Values estimated by a neural network for real and hypothetical materials (not first-principles results)

At the ML model of the study of a defect (r2SCAN, against HSE06's band edges) level, Znᵢ in ScSe₂ (C2/m, monoclinic) (remark: further charges may be stable) shows an E_f(defect) at EF = (EV + EC)/2 for the most favorable chemical potentials of 1.31 eV.